Machine-learning estimates, not calculations

## Ni$_3$Si(111)/Cu(110) interface
surrogate r²SCAN+rVV10 results
work of separation: 3.31 J m⁻²